Machine-learning estimates, not calculations

[ML-predicted r2SCAN+rVV10] tetragonal CuAl2(101) on a rhombohedral KLuS2(10-14) substrate (remark: this method failed a lab check: work of separation): work of interfacial separation = 0.66 J m⁻²
[ML-predicted r2SCAN+rVV10] cubic YZn(111) on a tetragonal Ca4As2O(101) substrate (remark: this method failed a lab check: work of separation): work of interfacial separation = 1.43 J m⁻²
[ML-predicted r2SCAN+rVV10] tetragonal TiAl3(112) on a monoclinic GdTaO4(001) substrate (remark: this method failed a lab check: work of separation): work of interfacial separation = 1.6 J m⁻²
[ML-predicted r2SCAN+rVV10] orthorhombic KCuO2(110) on a 4H SiC(0001)A substrate: work of interfacial separation = 3.11 J m⁻²
[ML-predicted r2SCAN+rVV10] cubic LaRu2(110) on a cubic K(100) substrate: work of interfacial separation = 0.83 J m⁻²
[ML-predicted r2SCAN+rVV10] cubic LaZn(110) on a cubic BaNbO3(100) substrate: work of interfacial separation = 2.42 J m⁻²
[ML-predicted r2SCAN+rVV10] hexagonal LaZn5(10-10) on a cubic PdAs2(100) substrate: work of interfacial separation = 2.35 J m⁻²
[ML-predicted r2SCAN+rVV10] hexagonal Zr5Si3(10-10) on a hexagonal MoSe2(0001) substrate (remark: this method failed a lab check: work of separation): work of interfacial separation = 1.61 J m⁻²
[ML-predicted r2SCAN+rVV10] Im-3m Mo(110) on R-3m Cs2O(10-14) (remark: this method failed a lab check: work of separation): work of interfacial separation = 0.61 J m⁻²
[ML-predicted r2SCAN+rVV10] Ni(111) on HfO2(001) (tetragonal zirconia structure) (remark: this method failed a lab check: a work of adhesion's change between two substrates): work of separation (WoS) = 1.37 J m⁻²
[ML-predicted r2SCAN+rVV10] tetragonal NbP(001) on a cubic Mo(100) substrate: work of interfacial separation = 4.39 J m⁻²
[ML-predicted r2SCAN+rVV10] cubic ZnTe(100) on a tetragonal Ba3TiS5(001) substrate: work of interfacial separation = 1.11 J m⁻²
[ML-predicted r2SCAN+rVV10] monoclinic TaON(100) on an orthorhombic CsCuO(100) substrate: work of interfacial separation = 0.75 J m⁻²
[ML-predicted r2SCAN+rVV10] cubic LaRh2(100) on a cubic BaTe(100) substrate (remark: this method failed a lab check: work of separation): work of interfacial separation = 1.18 J m⁻²
[ML-predicted r2SCAN+rVV10] Cmc21 MoP2(021) on P63/mmc Ru2B3(10-12): work of interfacial separation = 2.93 J m⁻²
[ML-predicted r2SCAN+rVV10] cubic YP(100) on a cubic Cs2SnCl6(110) substrate (remark: this method failed a lab check: work of separation): work of interfacial separation = 0.43 J m⁻²
[ML-predicted r2SCAN+rVV10] Fm-3m NdS(100) on F-43m BP(100) (remark: this method failed a lab check: work of separation): work of interfacial separation = 1.82 J m⁻²
[ML-predicted r2SCAN+rVV10] cubic TbMg(100) on an orthorhombic NiSb2(010) substrate: work of interfacial separation = 2.76 J m⁻²
[ML-predicted r2SCAN+rVV10] hexagonal TaGe2(0001) on a cubic GeTe(100) substrate (remark: this method failed a lab check: work of separation): work of interfacial separation = 1.4 J m⁻²
[ML-predicted r2SCAN+rVV10] orthorhombic ScSi(010) on a cubic SrMg(100) substrate: work of interfacial separation = 1.53 J m⁻²
[ML-predicted r2SCAN+rVV10] tetragonal Pd4Se(100) on a cubic HoS(100) substrate: work of interfacial separation = 2.65 J m⁻²
[ML-predicted r2SCAN+rVV10] cubic Rh2P(100) on a rhombohedral LiPb(10-11) substrate: work of interfacial separation = 2.73 J m⁻²
[ML-predicted r2SCAN+rVV10] Pm-3m AuZn(100) on P63/mmc Er(10-11): work of interfacial separation = 3.41 J m⁻²
[ML-predicted r2SCAN+rVV10] Rh(001) in contact with C-terminated Ti3AlC(111) (antiperovskite type) (remark: this method has passed no lab check, and failed one on pairs that react): work of separation (WoS) = 5.68 J m⁻²